Estimates, from a fitted model

For each compound: ML-estimated band gap [eV]; ML-estimated coefficient of thermal conductivity [W/(m K)]
Al0.9In0.1N: 4.96, 18.9
BaCoSeAs: 0.55, 2.86
Mg0.12Mn0.88GeN2: 2.75, 11.9
Al0.64In0.13Ga0.2208Fe0.0092N: 3.69, 12.9
K4GeSe3.88Te0.12: 2.32, 0.74
BaZn2N2 (P-3m1): 1.48, 3.84
PbSb0.8Bi0.2O2Cl: 2.64, 0.68
SrVCu2F4: 2.79, 1.55
TaPO4: 3.66, 3.85
Y4SbInS9: 1.96, 0.84
Nd2MnNiO6: 1.47, 2.83
RbSc(GeO3)2: 5.08, 3.10
NiTe0.92Se0.08O3: 3.27, 2.47
Cs2HgS2(H2Te)2: 2.04, 0.62
K1.9Na0.1O: 2.96, 1.88
KNdO2: 5.07, 4.03